Estimates, from a fitted model

ML-estimated refractive index:
H2RbScCl6 | 1.62
Rb2HgH2Cl4O | 1.62
TiBrP | 3.04
K2Mg2Se3O12 | 1.60
Sr2TbTaO6 | 2.02
Zr1.0104Hf0.0097Si0.9709P0.0018V0.0055O4 | 1.94
Mg3H14Se3N2O16 | 1.60
Cs4Zn3CdF12 | 1.53
Li2BH4ClO4 | 1.52
NaRb2ScI6 | 1.92
Rb5GeAs3 | 2.69
SmYO3 | 2.02
Na2GdIO5 | 1.80
NaH7O4 | 1.45
RbMgBr3 | 1.72
Cs2BH4ClO4 | 1.55
CaMgS6Zr2 | 2.65
ZnRbCuCl5 | 1.65
H2Sb4Se5 | 3.72
SrLiF3 | 1.47
V0.9Re0.1O2 | 2.81
CsPbBr1.43Cl1.57 | 1.96
(CH4)2PdCl4 | 1.67
Mg2.96Fe0.04P2O8 (#14) | 1.54
Rb2MgCoF7 | 1.45
KHo(WO4)2 | 2.04
Tl2Co2S3O12 | 1.75
Fe(HS)3 | 2.19
AuIn6Ta0.1Te9.9 | 3.27
P63mc LiBe4SbO7 | 1.77
Co2PBrO4 | 1.82
Cd2Ni0.93Mg0.07MoO6 (#87) | 2.31